Calculated results with some random noise added

Task: estimate the approximate HSE06 result for the Te(P)-V(Ga) associate in zinc-blende gallium phosphide [F-43m] (remark: v_Ga can rearrange into a lower defect).
Answer: Eb for neutral pair from neutral constituents (positive if bound) 3.16 eV

Q: What does approximate HSE06 give for C on O's site next to Y on Hf's site in monoclinic HfO2 [P21/c]?
A: The Eb for C(O)^-2 + Y(Hf)^-1 → (C(O)-Y(Hf))^-3 (positive if bound) is -1.19 eV.

Task: estimate the approximate HSE06 result for N on O's site next to S on O's site in α-quartz SiO2 [P3221] (remark: the host may rearrange around N_O–S_O(+3); N_O–S_O(+3) may not be converged; S_O(+2) may not be converged; the host may rearrange around S_O(+2)).
Answer: Eb for N(O)^+1 + S(O)^+2 → (N(O)-S(O))^+3 (positive if bound) 1.64 eV

Q: What does approximate HSE06 give for the Mg(Si)-Si(C) associate in 4H-silicon carbide (remark: Mg_Si–Si_C(+4) may not be converged)?
A: The Eb for Mg(Si)^+1 + Si(C)^+1 + 2 h⁺ → (Mg(Si)-Si(C))^+4 (positive if bound) is 4.56 eV.